Compound; Symmetry; System; Theory; Remark; Result
CuPd(110) on Ti-ended Ti3AlC2(0001) (312 MAX structure); -; -; ML-r2SCAN+rVV10; -; spacing 2.2 Å
Sc(0001) on TaN(10−11) (ε-TaN structure); -; -; ML-r2SCAN+rVV10; this method failed a lab check; work of adhesion (at most twice the metal's surface energy) 3.1 J/m²
radium aluminum chloride (RaAlCl5); P21/c; -; ML-r2SCAN meta-GGA; -; electron polaron mass 0.9 m_e
Cu2MgGeSe4; I-4; cobalt on the magnesium site (Co(Mg)), optimal growth conditions for forming the defect; ML-r2SCAN with HSE06 band edges; further charges may be stable; formation energy with Fermi level at valence band top (charge -1) 1.4 eV
Nb-Cr compound Nb5Cr; Cmmm; -; ML-r2SCAN meta-GGA; -; mean field temperature 385 K
Cs2Sb4O11; R-3c; -; ML-HSE06 hybrid DFT; -; net moment 0.00 μB/atom
Rb2TlNpF8; I-4m2; -; ML-r2SCAN shifted to the HSE06 gap; -; birefringence at long wavelengths 0.023
Sc-Cu-Zn compound ScCu5Zn7; Imm2; -; ML-r2SCAN meta-GGA; -; interband ε2 (0.5 eV) 160
Mg-Cu-Au compound Mg3Cu2Au2; C2/m; -; ML-r2SCAN meta-GGA; -; mean sound speed 2.2 km/s
Pt3MgB; R-3m; -; ML-r2SCAN meta-GGA; -; sunlight absorbed by an opaque piece 41 %
nickel mononitride (NiN); P4/mbm; -; ML-r2SCAN meta-GGA; -; density 6.2 g/cm³
Sc3TiCd2P2; Amm2; -; ML-r2SCAN meta-GGA; -; daylight through a 10 nm film 31 %